According to ML-r2SCAN, Mn2RhAu in P4/nmm has an elastic constant (C44) of 81.2 GPa.
At the ML-r2SCAN level, GdMgRh2 in I41/amd shows an elastic constant (C44) of 49.0 GPa.
At the ML-r2SCAN level, Sc2ZrTiSe4 in P2/m shows an elastic constant (C44) of 69.5 GPa.
At the ML-r2SCAN+U level, NbW2O7 in Pa-3 shows an elastic constant (C44) of 45.7 GPa.
At the ML-r2SCAN level, SrMg2CuF8 in P-1 shows an elastic constant (C44) of 32.7 GPa.
According to ML-r2SCAN, Si5Se in C2/c has an elastic constant (C44) of 37.9 GPa.
At the ML-r2SCAN level, MgScAl3 in P21/m shows an elastic constant (C44) of 49.7 GPa.
At the ML-r2SCAN level, LuTi2 in Imma shows an elastic constant (C44) of 39.1 GPa.
According to ML-r2SCAN+U, La2MgO4 in I-42m has an elastic constant (C44) of 51.2 GPa.
At the ML-r2SCAN level, MoMn4Ge in F-43m shows an elastic constant (C44) of 79.2 GPa.
At the ML-r2SCAN level, Zr4PtSi in I422 shows an elastic constant (C44) of 49.6 GPa.
At the ML-r2SCAN level, Y2Ag4ZnSi3 in P-4m2 shows an elastic constant (C44) of 49.0 GPa.
At the ML-r2SCAN level, BaScTiPdO5 in P63/mmc shows an elastic constant (C44) of 41.2 GPa.
At the ML-r2SCAN+rVV10 level, RbInSiS4 in P21/c shows an elastic constant (C44) of 8.3 GPa.
At the ML-r2SCAN level, NbPtP in Pnma shows an elastic constant (C44) of 76.6 GPa.
At the ML-r2SCAN level, Ca3BIn3Ga2 in P-62m shows an elastic constant (C44) of 51.0 GPa.
According to ML-r2SCAN, Hf2Sc2B4CS in Cm has an elastic constant (C44) of 158.5 GPa.
According to ML-r2SCAN, CrTiO4(SeO4) in P1 has an elastic constant (C44) of 20.8 GPa.
According to ML-r2SCAN, Sc2SeO6 in P-3c1 has an elastic constant (C44) of 89.6 GPa.
At the ML-r2SCAN level, CaNiB4 in Cmmm shows an elastic constant (C44) of 135.4 GPa.
According to ML-r2SCAN, Rh3Sn4 in C2/m has an elastic constant (C44) of 52.4 GPa.
According to ML-r2SCAN, Ca5AgSi2 in I4/mcm has an elastic constant (C44) of 22.9 GPa.
At the ML-r2SCAN level, NiCu5Zn4 in P4/mmm shows an elastic constant (C44) of 98.2 GPa.
At the ML-r2SCAN level, Zr5FeCo2Ru2 in P4/mmm shows an elastic constant (C44) of 62.5 GPa.